All values below are estimates from a machine-learned model of what the named method would give, not calculations or measurements. Some random noise has been added.

In the estimated r2SCAN description of a single B interstitial at the SiGe(110) face beneath a layer of VCoSi (relaxed from COD 8102916) (remark: an idealized interface), the minimum segregation energy (interface minus semiconductor interior, at the most favourable site) is -4.3 eV.
In estimated r2SCAN, the segregation energy (dopant energy at the best interface site minus that inside the semiconductor) associated with the Cl interstitial at the plane of contact between ErS and SiGe(110) (remark: an idealized interface) is about -4.3 eV.
The table lists the estimated r2SCAN segregation energy (final minus initial energy as the dopant leaves the semiconductor interior for the best interface site) for Mo on Ge(001) with Se on a host lattice site at the interface (remark: an idealized interface) as -2.11 eV.
Turning to a single In atom replacing Ge at the interface of Mo8P5 (relaxed from COD 1527600) on Ge(001) (remark: an idealized interface), the estimated r2SCAN interface segregation energy amounts to -1.0 eV.
Based on estimated r2SCAN, the dopant segregation energy for the Zr_i defect sitting between the Ta2B film and the Si(110) surface (remark: an idealized interface) is estimated at about -2.4 eV.
What does estimated r2SCAN give for the segregation energy (final minus initial energy as the dopant leaves the semiconductor interior for the best interface site) of the CaSi/Si(110) heterointerface hosting the Al interstitial (remark: an idealized interface)? -1.0 eV.
Note that the estimated r2SCAN interface segregation energy for one S atom in place of a host Si atom at the interface of Pt2Si (ThH2 type) on SiGe(001) (remark: an idealized interface) is -0.66 eV.
Based on estimated r2SCAN, the interfacial dopant segregation energy for the amorphous Y0.8Ta0.2O1.7/SiGe3(001) heterointerface hosting substitutional As on the Si site (remark: an idealized interface; a learned potential made the glass) is estimated at -0.8 eV.
Modelling interstitial Nb at the plane of contact between Au and Ge(111) (remark: an idealized interface) with estimated r2SCAN, one finds that the interfacial dopant segregation energy is -2.2 eV.
This section concerns the Ta_i defect in the interfacial region of Ca/Si(111) (remark: an idealized interface), whose dopant segregation energy (best interface site relative to the semiconductor interior, negative if the interface is preferred) in estimated r2SCAN is -1.49 eV.
Entry for PdCoO2 on Si(111) with Mg at a site normally held by Si at the interface (remark: an idealized interface): estimated r2SCAN segregation energy (negative when the best interface site is more stable than a site inside the semiconductor) = -2.4 eV.
The entry for a single Ga atom replacing Si at the interface of Pb on Si(110) (remark: an idealized interface) records the estimated r2SCAN energy of segregation (dopant at the optimal interface site minus dopant in the semiconductor) as -0.4 eV.
If estimated r2SCAN is used for substitutional Te at the interface that Si(111) forms with WGe2 (remark: an idealized interface), the resulting dopant segregation energy (positive if the dopant prefers the semiconductor interior to every interface site) is -2.0 eV.
Using estimated r2SCAN, we find that the segregation energy per atom (most stable interface position minus a position inside the semiconductor) for Zn at a site normally held by Ge at the interface of Ge(111) with an overlayer of NiSi (remark: an idealized interface) is -0.61 eV.
The short answer is that the estimated r2SCAN segregation energy (best interface site versus semiconductor bulk, negative values favour pile-up) for interstitial Mn at the junction of TaB2 (AlB2 type) and Si(001) (remark: an idealized interface) is -2.3 eV.
The estimated r2SCAN functional places the interface segregation energy (lowest-energy interface site minus semiconductor bulk site) for the TaGe2/Si(110) interface with B occupying one Si site (remark: an idealized interface) at -0.74 eV.
